## Ca$_{6}$Sb$_{2}$AsN (space group P2$_{1}$/c), La substituting for Ca, at the chemical potential limit most favorable to the defect
ML-r²SCAN+rVV10 with HSE06 band edges results
remark: further charges may be stable
defect formation energy with E$_{F}$ halfway between the VBM and CBM: 0.2 eV

## In$_{0.25}$Al$_{0.125}$Ga$_{0.625}$As/GaAs$_{0.875}$Sb$_{0.125}$ heterojunction, pseudomorphic on Ge(110)
ML-HSE06+SOC results
remark: this method failed a lab check
valence band offset (In$_{0.25}$Al$_{0.125}$Ga$_{0.625}$As relative to GaAs$_{0.875}$Sb$_{0.125}$): -0.2 eV

## Al$_{2}$Te$_{3}$ (space group R$\bar{3}$m), interstitial Te
ML-r²SCAN+rVV10 with HSE06 band edges results
remark: further charges may be stable
(0/+) donor level above the valence band: 0.4 eV

## PbHf$_{0.5}$Sn$_{0.5}$O$_{3}$/BaZrO$_{3}$ heterojunction, pseudomorphic on Ba$_{0.5}$Pb$_{0.5}$TiO$_{3}$(001)
an ML model of a dielectric-dependent hybrid+SOC results
remark: this method failed a lab check
conduction band offset (BaZrO$_{3}$ relative to PbHf$_{0.5}$Sn$_{0.5}$O$_{3}$): 1.1 eV

## GdFe$_{3}$Be$_{2}$ (space group P6/mmm)
ML-r²SCAN results
bulk modulus K: 111 GPa

## Zr$_{13}$Nb$_{2}$Re$_{2}$Si$_{2}$Pt$_{2}$ (space group C2), neutral vacancy on the Pt sublattice, in the platinum-rich limit
ML-r²SCAN results
defect formation energy: 4.3 eV

## Mg$_{15}$Ni$_{3}$AgAu$_{2}$ (space group P$\bar{3}$m1)
ML-r²SCAN results
predicted bandgap energy: 0.0 eV

## a-Ba0.46B0.35Si0.19O1.01N0.237
ML-r²SCAN+rVV10 results
remark: a learned potential made the glass
formation energy E$_{f}$: -2.7 eV atom⁻¹

## MgGeN$_{2}$ (space group I$\bar{4}$2d), Sc substituting for Mg
ML-r²SCAN with HSE06 band edges results
remark: further charges may be stable
acceptor ionization energy (-/0): 4.0 eV

## NaAuGe (space group Pnma)
ML-r²SCAN results
predicted bandgap energy: 0.0 eV

## MoSi$_{2}$N$_{4}$ monolayer contacted by Ru(0001)
ML-r²SCAN+rVV10 results
energy per unit area to separate the interface into unrelaxed slabs: 0.5 J/m^2

## Sc$_{5}$Pd$_{2}$Pt$_{5}$ (space group C2/m)
ML-r²SCAN results
ω$_{p}$: 3.4 eV

## Ni2GeSn (space group Fm-3m), Ge and Sn on each other's sites, charge: 0
ML-r²SCAN results
formation energy of a close antisite pair: 0.0 eV

## Zr$_{3}$TiSi$_{4}$Se$_{4}$ (space group P4/nmm)
ML-r²SCAN+rVV10 results
enthalpy of formation: -1.2 eV atom⁻¹

## Fm-3m Fe3Al(110) on Immm TmN(101)
ML-r²SCAN+rVV10 with HSE06 band edges results
remark: this method failed a lab check; 4f levels left out
electron barrier height: 0.0 eV

## La$_{5}$Ag$_{4}$ (space group C2/m)
ML-r²SCAN results
enthalpy of formation: -0.2 eV atom⁻¹